Output of a DFT surrogate for known or invented materials (not simulated directly).

Task: estimate the ML-DFT (r2SCAN) result for the (11-20) surface of LiBeGaO3 in R3m.
Answer: ionization energy 6.3 eV

Task: estimate the ML-r2SCAN+rVV10 result for the (0001) surface of MgAl2Ta4I8 in P-3m1.
Answer: ionization energy 4.1 eV

Task: estimate the ML-r2SCAN+U result for the (211) cubic Ba2PdTiO6 surface in Fm-3m.
Answer: ionization energy 5.7 eV

Q: What does ML-r2SCAN+U give for the (100) surface of Ca2CuO2I2 in P4/mcc?
A: The ionization energy is 5.6 eV.

Q: What does ML-DFT (r2SCAN) give for the (221) orthorhombic TlV3O8 surface in Cmcm?
A: The ionization energy is 7.5 eV.

Task: estimate the ML-DFT (r2SCAN) result for the (110) tetragonal BaGeN2 surface in I-42d.
Answer: ionization energy 3.4 eV

Task: estimate the ML-DFT (r2SCAN) result for the (10-1) monoclinic MnNbVO6 surface in P21/m.
Answer: ionization energy 5.9 eV

Q: What does ML-r2SCAN+rVV10 give for the (001) tetragonal AgBi2O4 surface in P4/ncc?
A: The ionization energy is 4.7 eV.

Q: What does ML-DFT (r2SCAN) give for the (10-11) rhombohedral Fr2BaP2O6 surface in R-3m?
A: The ionization energy is 3.9 eV.

Q: What does ML-DFT (r2SCAN) give for the (0001) trigonal Zn5Ta4O15 surface in P321?
A: The ionization energy is 6.8 eV.

Task: estimate the ML-DFT (r2SCAN) result for the (010) orthorhombic RbLuMgTe3 surface in Cmcm.
Answer: ionization energy 3.2 eV

Task: estimate the ML-DFT (r2SCAN) result for the (001) surface of PbHfF6 in C2/m.
Answer: ionization energy 8.1 eV